crystal  symmetry  theory  effective mass of electrons [mₑ]
PdZnBa3O6  R-3c  ML-DFT (r2SCAN)  7
NaCdGaO3  Cmc21  ML-DFT (r2SCAN)  0.3